## MoSe2(0001) [P63/mmc] covered by HfO2(001) [P42/nmc]
ML-r2SCAN+rVV10 with HSE06 band edges results
VBM of HfO2 relative to MoSe2: -3.50 eV

## trigonal AgSe2 [P-3m1]
ML-HSE06 results
estimated bandgap: 0.00 eV